formula & method & remark & density [g/cm^3] \\
\hline
amorphous H89Zr8B3 oxide & ML-r²SCAN+rVV10 & a learned potential made the glass & 3.39 \\
amorphous Ti20.6W6.1Lu5.5O67.8 & ML-r²SCAN+rVV10 & a learned potential made the glass & 5.52 \\
amorphous Ti24.7Hf8.7O66.7 & ML-r²SCAN+rVV10 & a learned potential made the glass & 5.50 \\
amorphous Ga18Sn5Ti77 & ML-r²SCAN+rVV10 & a learned potential made the glass & 5.13 \\
amorphous Al21.4Ta7.5W5.1O66 & ML-r²SCAN+rVV10 & a learned potential made the glass & 5.18 \\
amorphous FeZrNiW (atomic ratio Fe:Zr:Ni:W = 62:17:14:7) & ML-r²SCAN & a learned potential made the glass & 8.57 \\
amorphous Ni60Ge40 oxide & ML-r²SCAN+rVV10 & a learned potential made the glass & 4.96 \\
amorphous Si26.2Zn8B2.2O63.6 & ML-r²SCAN+rVV10 & a learned potential made the glass & 2.66 \\
amorphous Al23Si7.8Hf5.3Mg4.9O45.4N13.6 & ML-r²SCAN+rVV10 & a learned potential made the glass & 4.11 \\
amorphous BaSe (atomic ratio Ba:Se = 23:77) & ML-r²SCAN+rVV10 & a learned potential made the glass & 4.82 \\
amorphous GeAsSe (atomic ratio Ge:As:Se = 37:13:50) & ML-r²SCAN+rVV10 & a learned potential made the glass & 4.57 \\
amorphous GeSbTeSe (atomic ratio Ge:Sb:Te:Se = 45:13:17:25) & ML-r²SCAN+rVV10 & a learned potential made the glass & 5.25 \\
amorphous Mg22.4Zr18.4O59.2 & ML-r²SCAN+rVV10 & a learned potential made the glass & 4.39 \\
amorphous Ba23.8Y13.1Mg9.8O53.3 & ML-r²SCAN+rVV10 & a learned potential made the glass & 5.04 \\
amorphous FeCoB (atomic ratio Fe:Co:B = 72:7:21) & ML-r²SCAN & a learned potential made the glass & 7.42 \\
amorphous As2Se3 & ML-r²SCAN+rVV10 & a learned potential made the glass & 4.41 \\